Machine-learning estimates, not calculations

tetragonal TiSb₂(101) on hexagonal Ru(10-10) | ML-predicted r²SCAN+rVV10 | work of separation: 3.61 J/m²
double perovskite Ca₃WO₆(001) on tetragonal PbTiO₃(100) | ML-predicted r²SCAN+rVV10 | work of separation: 2.94 J/m²